Pt8Sn4Zr3 (space group #186), (10-11) slab | ML-r2SCAN | electron work function 4.38 eV
amorphous Si71Cu23B6 oxynitride with 22% N | ML-r2SCAN with HSE06's shift (remark: a learned potential made the glass; this method failed a lab check) | predicted Tauc optical gap 4.36 eV
Pd2Y3 (space group #127), (101) slab | ML-r2SCAN | E_surf 1.14 J m-2
Mn (space group P4132), dilute Si solute | ML-r2SCAN | ΔH_sol (elemental solute reference) -0.84 eV